Estimates for ideal, clean interfaces

- PrMg(111) deposited on cubic ZrO2(111): surrogate r2SCAN+rVV10 (remark: this method failed a lab check: work of separation) work of separation 1.15 J/m²
- MgAu(110) deposited on Cu2CdSnTe4(001): surrogate r2SCAN+rVV10 (remark: this method failed a lab check: work of separation) work of separation 0.85 J/m²
- NbP(001) deposited on ZnAs(100): surrogate r2SCAN+rVV10 (remark: this method failed a lab check: work of separation) work of separation 2.68 J/m²
- AlTi4N3(0001) deposited on CuGaS2(101): surrogate r2SCAN+rVV10 (remark: this method failed a lab check: work of separation) work of separation 3.23 J/m²